Surrogate-model predictions

crystal & symmetry & case & functional & remark & result \\
\hline
HfZrO4 & Pc & N substituting for O paired with Si at an O site, an ordered alloy & estimated HSE06 & - & binding energy with pair and constituents neutral 2.62 eV \\
rhombohedral LaAlO3 & - & As(i) [+1] & estimated HSE06 & - & migration enthalpy 1.47 eV \\
La2O3 & P-3m1 & Se on O moving with a neighbouring V_O carrying total charge +2, hexagonal & surrogate r2SCAN & - & migration barrier 1.83 eV \\
TiN & Fm-3m & vacancy-mediated copper diffusion, rock-salt, on N's site, paired with a vacancy of N & ML-r2SCAN & - & long-range migration barrier 3.47 eV \\
α-quartz SiO2 & - & Zn_Si-V_O pair & surrogate HSE06 & - & binding energy (positive if they attract) (Zn_Si(-2) + v_O(0) → Zn_Si–v_O(-2)) 0.83 eV \\
beta-Ga2O3 & - & interstitial Fe atom paired with substitutional Mo on the Ga site at nearest-neighbour distance & ML-predicted HSE06 & shallow levels aren't counted & transition level above valence band (+2/+1) 2.54 eV \\
3C-SiC & F-43m & Be on the Si sublattice adjacent to P on the C sublattice & ML-estimated HSE06 & - & binding energy associated with Be_Si(-2) + P_C(+1) → Be_Si–P_C(-1) 1.83 eV \\
diamond & - & Y interstitial carrying total charge +3 & ML-HSE06 & - & migration barrier 2.74 eV \\
2H-WSe2 & - & Ge on W's site next to Mg on W's site & ML-estimated HSE06 & - & binding energy (positive if they attract) (Ge_W(-1) + Mg_W(-1) → Ge_W–Mg_W(-2)) 0.23 eV \\
wurtzite AlN & - & Be on the Al sublattice paired with a single W atom replacing Al at nearest-neighbour distance & surrogate HSE06 & shallow levels aren't counted & ε(+2/+1) referenced to the valence band edge 2.12 eV \\
quartz-type GeO2 & - & nearest-neighbour pair of a single Br atom replacing O and the V_O defect & ML-predicted HSE06 & shallow levels aren't counted & +1/0 charge-state transition energy above the VBM 4.77 eV \\
corundum (Al2O3) & - & Sc on the Al sublattice as a nearest neighbour of a single B atom replacing Al & ML-estimated HSE06 & shallow levels aren't counted & transition level above valence band (+2/+1) 0.36 eV \\